Surrogate-model predictions

With ML-estimated DFT-HSE06, we obtain for interstitial F paired with Zn at the Ga position in beta-Ga2O3 (remark: shallow levels aren't counted) an E(-1/-2) - E_VBM of 1.9 eV.
With ML-estimated DFT-HSE06, we obtain for the C self-interstitial paired with Ge at the C position in 4H-SiC (remark: shallow levels aren't counted) an E(+3/+2) - E_VBM of 0.25 eV.
With ML-DFT-HSE06, we obtain for interstitial vanadium paired with substitutional Pt in diamond cubic Si (Fd-3m, no. 227) (remark: shallow levels aren't counted) an E(+1/0) - E_VBM of 0.62 eV.
Calculations on a Hf monovacancy paired with Y at the Zr position in HfZrO4 (Pc, no. 7) (alloy with ordered site occupancy) with ML-estimated DFT-HSE06 (remark: shallow levels aren't counted) yield an E(-2/-3) - E_VBM of 1.96 eV.
With ML-estimated DFT-HSE06, we obtain for Sn at the Zr position paired with Li at the Zr position in monoclinic ZrO2 (remark: shallow levels aren't counted) an E(-3/-5) - E_VBM of 4.63 eV.
Calculations on F on Si's site next to S on Si's site in zinc-blende SiGe (F-43m) (an ordered alloy) with ML-DFT-HSE06 (remark: shallow levels aren't counted) yield an E(0/-1) - E_VBM of 0.91 eV.
With ML-predicted DFT-HSE06, we obtain for Si at the O position paired with Fe at the Al position in α-Al2O3 (remark: shallow levels aren't counted) an E(+5/+3) - E_VBM of 1.73 eV.
With ML-estimated DFT-HSE06, we obtain for Sn at the Sr position paired with Fe at the Sr position in antiferrodistortive SrTiO3 (remark: shallow levels aren't counted) an E(+3/+2) - E_VBM of 1.44 eV.
Calculations on the N self-interstitial paired with interstitial F in hexagonal GaN with ML-DFT-HSE06 (remark: shallow levels aren't counted) yield an E(+1/0) - E_VBM of 1.12 eV.
Calculations on O on Hf's site next to Si on Hf's site in HfO2 (Pca21) with ML-predicted DFT-HSE06 (remark: shallow levels aren't counted) yield an E(-1/-2) - E_VBM of 3.31 eV.
With ML-estimated DFT-HSE06, we obtain for Br at the N position paired with antisite B on the N sublattice in hexagonal BN (remark: shallow levels aren't counted) an E(+1/0) - E_VBM of 2.97 eV.
Calculations on Fe on Si's site next to P on Si's site in HfSiO4 (I41/amd) with estimated DFT-HSE06 (remark: shallow levels aren't counted) yield an E(-3/-5) - E_VBM of 7.06 eV.
Calculations on substitutional Bi paired with substitutional As in diamond (C) with ML-estimated DFT-HSE06 (remark: shallow levels aren't counted) yield an E(0/-1) - E_VBM of 4.78 eV.
Calculations on interstitial Ni paired with Re at the Zn position in wurtzite ZnO with ML-estimated DFT-HSE06 (remark: shallow levels aren't counted) yield an E(+4/+3) - E_VBM of 0.36 eV.
Calculations on interstitial Mn paired with Ta at the W position in 2H-WS2 with estimated DFT-HSE06 (remark: shallow levels aren't counted) yield an E(+1/0) - E_VBM of 1.17 eV.
With estimated DFT-HSE06, we obtain for Y at the Si position paired with C at the O position in quartz (SiO2) (P3221, no. 154) (remark: shallow levels aren't counted) an E(+1/0) - E_VBM of 3.93 eV.
Calculations on Ti on Al's site next to interstitial Be in wurtzite AlN (P63mc) with ML-estimated DFT-HSE06 (remark: shallow levels aren't counted) yield an E(+3/+2) - E_VBM of 2.03 eV.
Calculations on interstitial H paired with Ba at the Be position in wurtzite BeO (P63mc, no. 186) with ML-DFT-HSE06 (remark: shallow levels aren't counted) yield an E(+3/+2) - E_VBM of 0.04 eV.
Calculations on interstitial Ni paired with Ti at the Al position in rhombohedral perovskite LaAlO3 with ML-estimated DFT-HSE06 (remark: shallow levels aren't counted) yield an E(+2/+1) - E_VBM of 3.21 eV.
Calculations on P at the Si position paired with Ga at the Si position in β-Si3N4 with surrogate DFT-HSE06 (remark: shallow levels aren't counted) yield an E(+1/0) - E_VBM of 0.04 eV.
With ML-estimated DFT-HSE06, we obtain for Sc at the La position paired with Al at the La position in A-type La2O3 (remark: shallow levels aren't counted) an E(+1/0) - E_VBM of 0.67 eV.
Calculations on Hf on Ga's site next to Hf on Ga's site in zinc-blende GaAs (F-43m) with ML-predicted DFT-HSE06 (remark: shallow levels aren't counted) yield an E(+2/0) - E_VBM of 1.29 eV.